Estimates, from a fitted model

Each compound, then its ML-estimated energy gap [eV]
PrNaCl4 is 6.27
AgInTe0.6Se1.4 is 1.10
Rb2CaSe2O6 (R-3m) is 5.25
In0.16Ga1.84O3 (R-3c) is 4.79
Cs2AgBiBr5.6I0.4 is 2.20
Ba2HoTaO6 (barium holmium tantalate) is 4.48
NiIn2Se4 (P-3m1) is 0.96
AlAgGeS4 is 3.08